Estimated by a model fitted to DFT

Calculations on Ga on Si's site next to Ge on C's site in 4H-SiC (P63mc) with ML-hybrid DFT (HSE06) yield a binding energy of the complex (> 0 is attractive) for Ga$_\text{Si}^{1-}$ + Ge$_\text{C}^{0}$ ⇌ (Ga$_\text{Si}$-Ge$_\text{C}$)$^{1-}$ of -0.2 eV.
Calculations on a pair made of a H interstitial defect and a K interstitial defect (H$_\text{i}$–K$_\text{i}$) in diamond-cubic Ge (Fd-3m, cubic) with ML-estimated hybrid DFT (HSE06) yield a binding energy of the complex (> 0 is attractive) for E$_{F}$ at the VBM of -0.01 eV.
Calculations on interstitial Li next to interstitial N in wurtzite GaN (P63mc) with ML-estimated hybrid DFT (HSE06) yield a binding energy of the complex (> 0 is attractive) for Li$_\text{i}^{1+}$ + N$_\text{i}^{1-}$ ⇌ (Li$_\text{i}$-N$_\text{i}$)$^{0}$ of 1.4 eV.
Calculations on a pair made of a Fe dopant on a Ti site and interstitial O (Fe$_\text{Ti}$–O$_\text{i}$) in rutile TiO$_{2}$ (P4$_{2}$/mnm, tetragonal) with estimated hybrid DFT (HSE06) yield a binding energy of the complex (> 0 is attractive) for Fe$_\text{Ti}^{1+}$ + O$_\text{i}^{1+}$ ⇌ (Fe$_\text{Ti}$-O$_\text{i}$)$^{2+}$ of 0.22 eV.
With ML-estimated hybrid DFT (HSE06), we obtain for a pair made of a substitutional Ag atom and interstitial C (Ag$_\text{C}$–C$_\text{i}$) in C (Fd-3m, cubic) a binding energy of the complex (> 0 is attractive) for Ag$_\text{C}^{0}$ + C$_\text{i}^{0}$ ⇌ (Ag$_\text{C}$-C$_\text{i}$)$^{0}$ of 5.13 eV.
Calculations on a pair made of a Ca dopant on a Ga site and a Cu interstitial defect (Ca$_\text{Ga}$–Cu$_\text{i}$) in beta-Ga$_{2}$O$_{3}$ (C2/m, monoclinic) with ML-hybrid DFT (HSE06) yield a binding energy of the complex (> 0 is attractive) for Ca$_\text{Ga}^{1-}$ + Cu$_\text{i}^{1+}$ ⇌ (Ca$_\text{Ga}$-Cu$_\text{i}$)$^{0}$ of 0.65 eV.
Calculations on a pair made of an Ag dopant on an In site and a Zr dopant on an In site (AgIn–ZrIn) in bixbyite In$_{2}$O$_{3}$ (Ia-3, cubic) with estimated hybrid DFT (HSE06) yield a binding energy of the complex (> 0 is attractive) for Ag$_\text{In}^{1+}$ + Zr$_\text{In}^{1+}$ ⇌ (Ag$_\text{In}$-Zr$_\text{In}$)$^{2+}$ of -0.14 eV.
Calculations on P on Sn's site next to Si on Sn's site in rutile SnO2 (P42/mnm) with ML-predicted hybrid DFT (HSE06) yield a binding energy of the complex (> 0 is attractive) for E$_{F}$ at the CBM of 0.44 eV.
Calculations on F on O's site next to interstitial Cl in θ-Al2O3 (C2/m) with ML-hybrid DFT (HSE06) yield a binding energy of the complex (> 0 is attractive) for E$_{F}$ at the CBM of 0.91 eV.
With ML-estimated hybrid DFT (HSE06), we obtain for In on Hf's site next to Ta on Hf's site in HfZrO4 (Pc) (an ordered alloy) a binding energy of the complex (> 0 is attractive) for In$_\text{Hf}^{1+}$ + Ta$_\text{Hf}^{1+}$ ⇌ (In$_\text{Hf}$-Ta$_\text{Hf}$)$^{2+}$ of -0.03 eV.
With ML-estimated hybrid DFT (HSE06), we obtain for a pair made of a F dopant on an O site and a La dopant on an In site (FO–LaIn) in InGaZnO$_{4}$ (P2/m, monoclinic) (modeled as an ordered alloy) a binding energy of the complex (> 0 is attractive) for E$_{F}$ at the CBM of 0.18 eV.
Calculations on a vacancy of N next to interstitial Be in Si2N2O (Cmc21) with ML-estimated hybrid DFT (HSE06) yield a binding energy of the complex (> 0 is attractive) for v$_\text{N}^{1-}$ + Be$_\text{i}^{0}$ ⇌ (v$_\text{N}$-Be$_\text{i}$)$^{1-}$ of 2.18 eV.
With ML-hybrid DFT (HSE06), we obtain for a pair made of an As dopant on a Si site and a Mn dopant on a Ge site (AsSi–MnGe) in zincblende SiGe (modeled as an ordered alloy) a binding energy of the complex (> 0 is attractive) for neutral defects of 1.2 eV.
Calculations on a pair made of a Ca dopant on a Zr site and a missing Zr atom (CaZr–VZr) in monoclinic ZrO$_{2}$ (P2$_{1}$/c, monoclinic) with ML-estimated hybrid DFT (HSE06) yield a binding energy of the complex (> 0 is attractive) for Ca$_\text{Zr}^{2-}$ + v$_\text{Zr}^{2-}$ ⇌ (Ca$_\text{Zr}$-v$_\text{Zr}$)$^{4-}$ of 0.29 eV.
Calculations on As on O's site next to N on O's site in monoclinic HfO2 (P21/c) with ML-predicted hybrid DFT (HSE06) yield a binding energy of the complex (> 0 is attractive) for As$_\text{O}^{1+}$ + N$_\text{O}^{1-}$ ⇌ (As$_\text{O}$-N$_\text{O}$)$^{0}$ of 1.39 eV.
With estimated hybrid DFT (HSE06), we obtain for a pair made of a Mg dopant on a Sn site and a S dopant on an O site (MgSn–SO) in α-SnO a binding energy of the complex (> 0 is attractive) for E$_{F}$ at midgap of 0.12 eV.
Calculations on Sb on Si's site next to interstitial Fe in diamond cubic Si (Fd-3m) with ML-predicted hybrid DFT (HSE06) yield a binding energy of the complex (> 0 is attractive) for Sb$_\text{Si}^{1+}$ + Fe$_\text{i}^{1+}$ ⇌ (Sb$_\text{Si}$-Fe$_\text{i}$)$^{2+}$ of -0.4 eV.
Calculations on a pair made of a Fe dopant on a Hf site and a Zr dopant on a Hf site (FeHf–ZrHf) in hafnon (HfSiO$_{4}$) with ML-hybrid DFT (HSE06) yield a binding energy of the complex (> 0 is attractive) for E$_{F}$ at the CBM of -0.49 eV.
With ML-predicted hybrid DFT (HSE06), we obtain for C on N's site next to Mg on Si's site in beta-Si3N4 (P63/m) a binding energy of the complex (> 0 is attractive) for C$_\text{N}^{1+}$ + Mg$_\text{Si}^{0}$ + h⁺ ⇌ (C$_\text{N}$-Mg$_\text{Si}$)$^{2+}$ of 2.73 eV.
Calculations on a pair made of an I dopant on a N site and a Li dopant on a B site (IN–LiB) in zincblende BN with ML-hybrid DFT (HSE06) yield a binding energy of the complex (> 0 is attractive) for I$_\text{N}^{2+}$ + Li$_\text{B}^{0}$ ⇌ (I$_\text{N}$-Li$_\text{B}$)$^{2+}$ of 2.98 eV.
With ML-predicted hybrid DFT (HSE06), we obtain for Sr on Si's site next to interstitial Cu in α-quartz SiO2 (P3221) a binding energy of the complex (> 0 is attractive) for Sr$_\text{Si}^{2-}$ + Cu$_\text{i}^{1-}$ ⇌ (Sr$_\text{Si}$-Cu$_\text{i}$)$^{3-}$ of -0.21 eV.
Calculations on S on W's site next to interstitial O in 2H-WS2 (P63/mmc) with ML-hybrid DFT (HSE06) yield a binding energy of the complex (> 0 is attractive) for neutral defects of 0.63 eV.
With estimated hybrid DFT (HSE06), we obtain for a pair made of a Fe dopant on a B site and a Zr dopant on a B site (FeB–ZrB) in cubic BAs (F-43m, cubic) a binding energy of the complex (> 0 is attractive) for Fe$_\text{B}^{1+}$ + Zr$_\text{B}^{1+}$ ⇌ (Fe$_\text{B}$-Zr$_\text{B}$)$^{2+}$ of -0.07 eV.